Estimates, from a fitted model

Columns: ML-estimated bandgap [eV]; ML-estimated Young modulus [GPa]
CdCuGaSe₃, 1.71 62
Cd₃AsSe₄I, 2.14 35.1
Cs0.5K1.5Be3Sn2S8, 2.92 40.6
triclinic SrGa₂SiS₆ (P1, triclinic), 3.65 62
Ba₂Na₂Fe₂Se₅, 1.01 40.9
CaCeAs₂, 0.68 87
Si0.57Ge0.43, 1.00 144
EuVCd₂O₆, 2.91 110
Li₀.₉Zn₀.₁Zr₁.₉B₀.₁N₃, 2.37 232
Cu₂Zn₀.₃Cd₀.₇SnS₄, 1.38 69
AgCd4Ga5S12, 2.74 58
Ba₂Sr₀.₇₅Ca₀.₂₅Si₄B₂O₁₄, 6.83 122
Si2.4Ge0.6N4, 4.99 325
Rb₄NaW₂Br₁₃, 1.35 16.0
orthorhombic GdInSe₂ (Amm2, orthorhombic), 1.07 53
KGeTaS5, 1.82 39.7
NdSbTe₄, 0.30 48.7
monoclinic Cu₂NbNdO₆ (C2/m, monoclinic), 2.10 136
LiCaO₂, 4.30 128
LiInGe₃Se₈, 2.21 37.2
AlAgSSe, 2.88 53
Bi₂Zr₁.₉₉Hf₀.₀₁O₇, 2.74 154
Na2V2CoO7, 1.88 65
Ni₀.₄₅Co₂.₅₅O₄, 1.30 187